Machine-learning estimates, not calculations

We ran ML-estimated HSE06 on the (F(O) + P(O)) complex in polar orthorhombic HfO2 (space group Pca21, #29) and found that its pair binding energy ((F(O)–P(O))[+2] from F(O)[+1] + P(O)[+1], energy cost of separating the pair) is 0.14 eV.

When the (Cu(i) + Na(i)) complex in quartz (SiO2) (space group P3221, #154) is calculated with ML-HSE06 (remark: shallow levels aren't counted), the (0/-2) transition level above the valence band is 7.69 eV.